compound, symmetry, system, functional, result
BaAgZnSi2, I-4m2, -, ML-r2SCAN meta-GGA, L* 72.7
orthorhombic VOF₃ (vanadium oxytrifluoride), "P2₁2₁2₁, no. 19", (1 0 0)-oriented surface, ML-r²SCAN+rVV10, directionally averaged tensile surface stress -0.13 N/m